Machine-learning estimates, not calculations

4H-SiC [No. 186], nearest-neighbor S_{C}–Te_{Si} pair | ML-HSE06 hybrid DFT | binding energy of the complex (S_{C}• + Te_{Si}× → (S_{C}-Te_{Si})•, positive = bound): 1.02 eV
C [Fd-3m], Fe on C's site next to interstitial Be | ML-estimated HSE06 hybrid DFT | binding energy of the complex (Fe_{C}× + Beᵢ• → (Fe_{C}-Beᵢ)•, positive = bound): 1.23 eV
monoclinic HfO₂, nearest-neighbor Mn_{Hf}–Sr_{Hf} pair | estimated HSE06 hybrid DFT | binding energy of the complex (Mn_{Hf}• + Sr_{Hf}• → (Mn_{Hf}-Sr_{Hf})••, positive = bound): 0.56 eV
cubic GaAs, nearest-neighbor Hf_{Ga}–Sb_{Ga} pair | ML-predicted HSE06 hybrid DFT | binding energy of the complex (neutral pair from neutral constituents, positive = bound): -0.16 eV
alpha-GaN, nearest-neighbor Ag_{Ga}–Y_{Ga} pair | ML-predicted HSE06 hybrid DFT | binding energy of the complex (E_F at the VBM, positive = bound): 0.05 eV
ZrSiO4 [I41/amd], Lu on Si's site next to Ta on Zr's site | estimated HSE06 hybrid DFT | binding energy of the complex (Lu_{Si}′ + Ta_{Zr}• → (Lu_{Si}-Ta_{Zr})×, positive = bound): 0.62 eV
A-La₂O₃, nearest-neighbor Ba_{La}–Hf_{La} pair | estimated HSE06 hybrid DFT | binding energy of the complex (Ba_{La}× + Hf_{La}• → (Ba_{La}-Hf_{La})•, positive = bound): 0.45 eV
wurtzite BeO [P63mc], W on Be's site next to interstitial H | ML-estimated HSE06 hybrid DFT | binding energy of the complex (E_F at the VBM, positive = bound): -2.2 eV
monoclinic ZrO₂, nearest-neighbor B_{Zr}–C_{Zr} pair | ML-predicted HSE06 hybrid DFT | binding energy of the complex (neutral pair from neutral constituents, positive = bound): 1.21 eV
cubic In₂O₃, In-site vacancy neighboring the vanadium interstitial | ML-estimated HSE06 hybrid DFT | binding energy of the complex (neutral pair from neutral constituents, positive = bound): 5.83 eV
cubic Sc2O3 [Ia-3], S on O's site next to interstitial vanadium (V, which isn't a vacancy) | ML-predicted HSE06 hybrid DFT | binding energy of the complex (neutral pair from neutral constituents, positive = bound): 0.44 eV
hexagonal GeO₂, nearest-neighbor N_{O}–Naᵢ pair | surrogate HSE06 hybrid DFT | binding energy of the complex (N_{O}′ + Naᵢ• → (N_{O}-Naᵢ)×, positive = bound): 1.19 eV